Machine-learning estimates, not calculations

AuZn (110) [Pm-3m]/Gd2O3 (110) [Ia-3] interface
functional: ML-predicted r2SCAN+rVV10
remark: this method failed a lab check: work of separation
work of separation: 1.04 J/m²

YPt2 (100) [Fd-3m]/PtGe (001) [Pnma] interface
functional: ML-predicted r2SCAN+rVV10
work of separation: 2.88 J/m²

Pm-3m LuPd(110) on Pnma PtSi(101)
functional: ML-predicted r2SCAN+rVV10
work of separation: 3.04 J/m²

Ccce AuSn4(001) on C2/m NbAs2(20-1)
functional: ML-predicted r2SCAN+rVV10
work of separation: 1.26 J/m²

Pt (100) [Fm-3m]/Cs2ZrCl6 (100) [Fm-3m] interface
functional: ML-predicted r2SCAN+rVV10
remark: this method failed a lab check: work of separation
work of separation: 0.35 J/m²

Ag (100) [Fm-3m]/Mn2Au (001) [I4/mmm] interface
functional: ML-predicted r2SCAN+rVV10
work of separation: 2.22 J/m²

Ti5Te4 (100) [I4/m]/BaSnF6 (01-12) [R-3] interface
functional: ML-predicted r2SCAN+rVV10
remark: this method failed a lab check: work of separation
work of separation: 0.46 J/m²

Ag (111) [Fm-3m]/NbP (001) [I4_1md] interface
functional: ML-predicted r2SCAN+rVV10
work of separation: 2.89 J/m²

V3Ge (111) [Pm-3n]/Sn (101) [I4_1/amd] interface
functional: ML-predicted r2SCAN+rVV10
work of separation: 2.99 J/m²

Li2PdO2 (001) [Immm]/TiS3 (101) [P2_1/m] interface
functional: ML-predicted r2SCAN+rVV10
work of separation: 0.41 J/m²

NdGa2 (10-11) [P6/mmm]/Cu3Sn (021) [Pmmn] interface
functional: ML-predicted r2SCAN+rVV10
work of separation: 2.16 J/m²

I4/mmm TiH2(101) on P63mc BeO(0001)B
functional: ML-predicted r2SCAN+rVV10
remark: this method failed a lab check: work of separation
work of separation: 0.85 J/m²